A fitted model's guesses for real and hypothetical materials:

[ML-r²SCAN+rVV10 with HSE06 band edges] cubic CoSi2(110) on top of tetragonal Sr2TiO4(001), fit 2 (remark: this method failed a lab check): electron barrier = 0.48 eV